Predictions of a model fitted to DFT for possibly hypothetical materials (not first-principles results):

| Compound | Space group | System | Functional | Remark | Result |
|---|---|---|---|---|---|
| Li2P2WO10(010) | Pc | from the bulk band edges | ML-r2SCAN meta-GGA | - | valence band maximum below the vacuum level 8.16 eV |
| Sb3Cu4Si2 | R3m | - | ML-DFT (PBEsol) | - | formation energy from the elements 0.06 eV per atom |
| CaFrSbS4 | P2_1/m | - | ML-r2SCAN+rVV10 | - | CBM effective mass 0.82 m_0 |
| NaBr(110)/rhombohedral Al2O3(01-12) | - | - | ML-r2SCAN+rVV10 | this method failed a lab check | W_sep 0.55 J m⁻² |
| VSn2O4F | Fddd | - | ML-r2SCAN+rVV10 | - | bulk modulus 45.9 GPa |
| Ag2CrO4 | P21/c | - | ML-r2SCAN, without spin-orbit coupling, over all directions | - | CBM effective mass 3.3 m_0 |
| 1L-α-In2Se3 (octahedral In down)/Cu(100) interface | - | - | ML-r2SCAN+rVV10 | - | unrelaxed work of adhesion 1.58 J m⁻² |
| BeLa2SrN3(001) | P4/mmm | - | ML-r2SCAN meta-GGA | - | electron work function 2.25 eV |
| a-Si0.46Ge0.33Al0.21O1.895 | - | - | ML-r2SCAN meta-GGA | a learned potential made the glass | low-frequency dielectric constant 4.98 |
| InGeO3(10-1) | C2/c | - | an ML model of the study of adsorption in HSE06+D4 (starting from r2SCAN's structures) | - | OH adsorption energy (HSE06+D4) 0.85 eV |
| amorphous Fe0.81Co0.13Nb0.06 alloy | - | - | ML-r2SCAN meta-GGA | a learned potential made the glass | energy of formation 0.11 eV per atom |
| RhAgO2 | R3m | - | ML-DD-r2SCANH with spin-orbit coupling | - | predicted VBM–CBM gap 1.76 eV |
| BaNa2Ru4Si4 | I-4m2 | - | ML-r2SCAN meta-GGA | - | formation energy from the elements -0.44 eV per atom |
| (H3O)Sc(H5O2)F5·2H2O | Pc | - | ML-r2SCAN+rVV10 | - | CBM effective mass 10.4 m_0 |
| MoB/Si(111), with segregated Au | - | - | ML-r2SCAN with HSE06 band edges | this method failed a lab check | Schottky barrier Φ_n 0.65 eV |
| LaS/3C-SiC(110) | - | - | ML-r2SCAN with HSE06 band edges | this method failed a lab check | Schottky barrier Φ_n 0.77 eV |